Estimated by a model fitted to DFT

We ran ML-HSE06 on Bi at a site normally held by Si in the first coordination shell of an interstitial Cr atom in diamond cubic Si and found that its pair binding energy (Bi_Si(0) + Cr_i(+1) → Bi_Si–Cr_i(+1)) is 0.26 eV. When the V_O defect next to the Nb_Ge substitutional defect in rutile GeO2 is calculated with ML-HSE06 (remark: shallow levels aren't counted), the location of ε(+3/+1) above the valence band edge is 2.15 eV. We ran ML-HSE06 on the nearest-neighbour pair of substitutional P on the O site and Si on the Hf sublattice in HfZrO4 (Pc) (an ordered alloy) and found that its pair binding energy for a Fermi level at the host's own trapped hole's level is 2.31 eV. When La on B's site next to interstitial Li in c-BN is calculated with ML-predicted HSE06, the binding energy (positive if they attract) (La_B(0) + Li_i(-1) → La_B–Li_i(-1)) is 1.6 eV. We ran ML-estimated HSE06 on a defect pair of interstitial vanadium and substitutional N on the O site in m-zirconia (remark: shallow levels aren't counted) and found that its transition level above valence band (+2/+1) is 2.86 eV. We ran ML-predicted r2SCAN on Sn migration by the vacancy mechanism in Au (Fm-3m) (fcc, on Au's site, paired with a vacancy of Au) and found that its kinetic barrier to long-range diffusion is 0.69 eV. When an empty Hf lattice site and an interstitial O atom on neighbouring sites in HfO2 (Pca21) is calculated with surrogate HSE06 (remark: shallow levels aren't counted), the transition level below conduction band (-2/-4) is 3.77 eV. We ran ML-estimated HSE06 on N at an interstitial site in the first coordination shell of S occupying one O site in β-Ga2O3 (C2/m) and found that its association energy for S_O(0) + N_i(+1) → S_O–N_i(+1) is 0.23 eV.